{"formula": "Nb2V3Hf", "sg": "R-3m", "xc": "ML-r²SCAN", "plasma frequency [eV]": 3.2}
{"formula": "PdB", "sg": "Pm-3m", "xc": "ML-r²SCAN", "unscreened plasma frequency ω_p from the r²SCAN functional [eV]": 6.8}
{"formula": "La4PtPTe2", "sg": "P2/m", "xc": "ML-r²SCAN+rVV10", "plasma frequency [eV]": 2.2}
{"formula": "Sr3Sc6In5", "sg": "Immm", "xc": "ML-r²SCAN", "plasma frequency [eV]": 1.4}